Estimated by a model fitted to DFT

[ML-r²SCAN+rVV10] CaHCl(001) (P4/nmm) deposited on C(100) (Fd-3m): separation work = 0.59 J m-2
[ML-r²SCAN+rVV10] TbZn(100) (Pm-3m) deposited on Ni2B(110) (I4/mcm): separation work = 4.07 J m-2
[ML-r²SCAN+rVV10] MnPt(001) (P4/mmm) deposited on PbBrF(001) (P4/nmm) (remark: this method failed a lab check: work of separation): separation work = 0.74 J m-2
[ML-r²SCAN+rVV10] Ru(10-11) (P63/mmc) deposited on PdTe2(0001) (P-3m1): separation work = 2.45 J m-2
[ML-r²SCAN+rVV10] Cs2TeCl6(110) (Fm-3m) deposited on CaPtO3(110) (Cmcm): separation work = 0.67 J m-2
[ML-r²SCAN+rVV10] P-3m1 La2O3(0001) on C2/c BiO2(111): separation work = 1.84 J m-2
[ML-r²SCAN+rVV10] PtSe2(0001) (P-3m1) deposited on La(0001) (P63/mmc): separation work = 2.18 J m-2
[ML-r²SCAN+rVV10] Mo3Ga(100) (Pm-3n) deposited on Ta4AlC3(0001) (P63/mmc): separation work = 4.76 J m-2
[ML-r²SCAN+rVV10] MoS2(0001) (R3m) deposited on BaMg2P2(0001) (P-3m1): separation work = 0.43 J m-2
[ML-r²SCAN+rVV10] HfSi2(001) (Cmcm) deposited on LaCd(100) (Pm-3m): separation work = 2.41 J m-2
[ML-r²SCAN+rVV10] Al(111) (Fm-3m) deposited on SrSnO3(010) (Pnma) (remark: this method failed a lab check: work of separation): separation work = 2.26 J m-2
[ML-r²SCAN+rVV10] Fm-3m RbI(100) on Fm-3m HfO2(110): separation work = 0.63 J m-2
[ML-r²SCAN+rVV10] CuAu3(100) (Pm-3m) deposited on ZrAl3(101) (I4/mmm): separation work = 3.38 J m-2
[ML-r²SCAN+rVV10] TaB(101)–CuPd(110) interface (remark: this method has passed no lab check, and failed one on pairs that react): ideal work of separation (W_sep) = 3.83 J m-2
[ML-r²SCAN+rVV10] Tl(10-10) (P63/mmc) deposited on Ni(100) (Fm-3m): separation work = 2.32 J m-2
[ML-r²SCAN+rVV10] LaB6(111) (Pm-3m) deposited on YAg(111) (Pm-3m): separation work = 1.59 J m-2